According to ML-r²SCAN on a learned potential's paths, O vacancy migration in Ba₃La₄O₉ [I4/mmm] (ion charge: -2, path: the easiest) has a migration barrier of 0.5 eV.
At the ML-r²SCAN on a learned potential's paths level, B vacancy migration in NbPdB [Cmcm] (path: the easiest) shows a migration barrier of 1.6 eV.
At the ML-HSE06 on a learned potential's paths level, Cd vacancy migration in CdS (cadmium monosulfide) [F4̄3m] (ion charge: 2, path: the easiest) shows a migration barrier of 0.9 eV.
At the ML-r²SCAN+rVV10 on a learned potential's paths level, Se hopping between interstitial positions in Tl₂Zn₃Se₄ [Ibam] (path: the easiest) shows a migration barrier of 0.4 eV.
At the ML-r²SCAN+rVV10 on a learned potential's paths level, Ag vacancy migration in RaAgScTe₂Se [Cmcm] (ion charge: 1, path: the easiest) shows a migration barrier of 1.0 eV.
According to ML-r²SCAN on a learned potential's paths, N vacancy migration in Ba₃NTe [Pm3̄m] (path: the easiest) has a migration barrier of 1.7 eV.
At the ML-r²SCAN+U on a learned potential's paths level, Ni vacancy migration in Ni₃(AlO₃)₂ [Pnnm] (ion charge: 2, path: the easiest) shows a migration barrier of 1.4 eV.
At the ML-HSE06 on a learned potential's paths level, Sc vacancy migration in Sc₂O₃ (scandium sesquioxide) [Ia3̄] (ion charge: 3, path: the easiest) shows a migration barrier of 2.3 eV.
According to ML-r²SCAN on a learned potential's paths, Ge migration by the vacancy mechanism in Ge3SeS2 [P3m1] (charge: 2, path: the easiest) has a migration barrier of 0.9 eV.
According to ML-r²SCAN+rVV10 on a learned potential's paths, S vacancy migration in Sc₂TaS₆ [C2/m] (path: the easiest) has a migration barrier of 0.9 eV.
At the ML-HSE06 on a learned potential's paths level, Cs vacancy migration in CsYZnS₃ [Cmcm] (ion charge: 2, path: the easiest) shows a migration barrier of 0.9 eV.
According to ML-r²SCAN+rVV10 on a learned potential's paths, Be migration by the vacancy mechanism in Be3CdS4 [P-43m] (charge: 2, path: the easiest) has a migration barrier of 1.3 eV.